compound, symmetry, theory, formation energy [eV/atom]
Si7C6N7, #53, ML-DFT (r2SCAN), -0.56
Y3AgAl3Ge2, P-62m, ML-DFT (r2SCAN), -0.68
HfNiAu, #62, ML-DFT (r2SCAN), -0.52
CoAlF6, #225, ML-DFT (r2SCAN), -2.97
MgV4O4(PO4)4, #2, ML-r2SCAN+U+rVV10, -2.49
ScNi2B2C, #139, ML-DFT (r2SCAN), -0.51
YAuZn3, #137, ML-DFT (r2SCAN), -0.44
PtAg4, #65, ML-DFT (r2SCAN), 0.00